Estimates for ideal, clean interfaces

Q: What does ML-predicted r²SCAN+rVV10 give for the monoclinic MoO2(100)/orthorhombic SrSn(010) interface?
A: The work per unit area to separate the interface into two free surfaces is 1.3 J/m².

Q: What does ML-predicted r²SCAN+rVV10 give for the A15 Nb3Au(100)/cubic Cs2PtCl6(111) interface (remark: this method failed a lab check: work of separation)?
A: The work per unit area to separate the interface into two free surfaces is 1.6 J/m².

Q: What does ML-predicted r²SCAN+rVV10 give for the fcc Pt(111)/orthorhombic Co2Si(001) interface?
A: The work per unit area to separate the interface into two free surfaces is 4.4 J/m².

Q: What does ML-predicted r²SCAN+rVV10 give for the trigonal CaZn2P2(0001)/cubic BaSnO3(100) interface?
A: The work per unit area to separate the interface into two free surfaces is 1 J/m².